crystal & symmetry & system & functional & remark & result \\
\hline
B₁₈Co₇₄Cu₃P₅ amorphous alloy & - & - & ML-DFT (r2SCAN) & a learned potential made the glass & mass density 8.24 g/cm³ \\
luzonite-type InGa₃As₄ & - & Fe substituting for Ga & an ML model of the study of a defect (r2SCAN, against HSE06's band edges) & further charges may be stable & E_f(defect) at EF = (EV + EC)/2 for the most favorable chemical potentials 0.90 eV \\
orthorhombic ScPt₂ & No. 71 & Pt_Sc + Sc_Pt antisite pair, charge: 0 & ML-DFT (r2SCAN) & - & site-exchange energy for two neighboring atoms 2.52 eV \\
RbY2AsTe2 & P-3m1 & - & ML-r2SCAN+rVV10 & - & K0 43.3 GPa \\
Zr3Sn on amorphous Al2O3 with 4.5 O/nm² between them & - & - & ML-DFT (r2SCAN) & a learned potential made the glass & unrelaxed work of separation 2.66 J/m2 \\
Cu(111) on YF₃(001) & - & - & ML-r2SCAN+rVV10 & this method failed a lab check & reversible work per unit area to separate the interface into two free surfaces 0.59 J/m2 \\
CaIn2TiO6 & R3 & - & ML-DFT (r2SCAN) & - & modulus of rigidity (G) 63 GPa \\
VIr₃ contact to AlN(000-1) & - & - & ML-r2SCAN with HSE06 band edges & this method failed a lab check & Schottky barrier height for electrons 2.50 eV \\
trigonal LiBiHgF₆ & No. 163 & Hg-on-F antisite defect & ML-hybrid DFT (HSE06) & further charges may be stable & (-1/0) level relative to the valence band maximum 3.29 eV \\
TlSbTe₂(0001) covered by BaCu₂S₂(100) & - & - & ML-r2SCAN+rVV10 with HSE06 band edges & - & valence band discontinuity ΔEv (positive if higher in BaCu₂S₂) -0.44 eV \\
TiSi₂(010) [Cmcm] on Ti₅Al₂C₃(0001) & - & - & ML-r2SCAN+rVV10 & this method failed a lab check & work per unit area to separate the interface into two free surfaces 5.05 J/m2 \\
LuN & Fm-3m & - & ML-DFT (r2SCAN) & - & low-frequency dielectric constant 73 \\
tetragonal Ba₂Sr₆LaAsS₈ & No. 136 & - & ML-r2SCAN+rVV10 & - & predicted E_gap 0.98 eV \\
LaInCu & P-62m & - & ML-DFT (r2SCAN) & - & K0 66 GPa \\
Pb(111) on MgTiO₃(10−14) & - & - & ML-r2SCAN+rVV10 with HSE06 band edges & - & Schottky barrier height for electrons 0.94 eV \\
B16Sb4As9P3 & P21 & (010) surface & ML-DFT (r2SCAN) & - & surface formation energy 1.29 J/m2 \\
AlAs0.9375P0.0625/In0.5625Al0.375Ga0.0625P on GaAs(001) & - & - & ML-HSE06 + SOC & this method failed a lab check & conduction band discontinuity ΔEc (positive if higher in In₀.₅₆₂₅Al₀.₃₇₅Ga₀.₀₆₂₅P) 0.14 eV \\
a-SiO₂/(Tb,Ba)Ox/a-HfO₂ (Tb:Ba = 75:25 in the interlayer) & - & - & ML-DFT (r2SCAN) & a learned potential made the glass; this method failed a lab check; the HfO2 is largely crystalline & change in threshold voltage -0.723 V \\
Ga₀.₇₅In₀.₂₅Sb/AlSb₀.₈₇₅As₀.₁₂₅ interface, strained to InP₀.₇₅Sb₀.₂₅ (001) & - & - & ML-HSE06 + SOC & this method failed a lab check & valence band discontinuity ΔEv (positive if higher in In₀.₂₅Ga₀.₇₅Sb) 0.63 eV \\
VRh & Pm-3m & - & ML-DFT (r2SCAN) & - & ħω_p 5.50 eV \\
Ge/AlSb interface, strained to GaAs (110) & - & - & ML-HSE06 + SOC & this method failed a lab check & valence band discontinuity ΔEv (positive if higher in Ge) -0.08 eV \\
rhombohedral Lu₂Te₃(01-12) surface & No. 167 & - & ML-RPBE & - & RPBE adsorption energy of Cl -0.69 eV \\
monoclinic Rb₂InBr₃ & No. 15 & - & ML-r2SCAN+rVV10 & - & hole effective mass 2.87 mₑ \\
amorphous Si63Y33Al4 oxynitride with 30% N & - & - & an ML model of a learned potential & - & mass density 3.59 g/cm³ \\
a-Se₆₄Si₁₁Te₂₅ & - & - & ML-hybrid DFT (HSE06) & a learned potential made the glass & predicted bandgap without tail states 1.83 eV \\
In₀.₁₈₇₅Al₀.₀₆₂₅Ga₀.₇₅As/Al₀.₅₆₂₅In₀.₄₃₇₅As interface, strained to GaAs (001) & - & - & ML-HSE06 + SOC & this method failed a lab check & conduction band discontinuity ΔEc (positive if higher in In₀.₄₃₇₅Al₀.₅₆₂₅As) 0.32 eV \\
monoclinic SrAg₂TiF₈ & No. 10 & - & ML-DFT (r2SCAN) & without LO-TO splitting & maximum zone-center phonon frequency (no LO-TO splitting) 594 cm-1 \\
KEr4N4 & Pnma & (201) surface & ML-DFT (r2SCAN) & - & surface formation energy 0.81 J/m2 \\
orthorhombic GaSn(100) surface & No. 60 & - & ML-DFT (r2SCAN) & - & WF 4.31 eV \\
hexagonal WSe₂ & No. 194 & Zr substituting for Se, defect formation energy minimized over growth conditions & ML-r2SCAN+rVV10 with HSE06 band edges & further charges may be stable & defect formation energy at mid-gap 4.15 eV \\
orthorhombic AsSbSe₃ & No. 62 & - & ML-HSE06+D3 & - & predicted E_gap 0.95 eV \\
a-B₀.₃₅Zr₀.₂₇Te₀.₂₆La₀.₁₂O₁.₇₆₅ & - & - & ML-r2SCAN with HSE06's shift & a learned potential made the glass; this method failed a lab check & predicted Tauc band gap 4.23 eV \\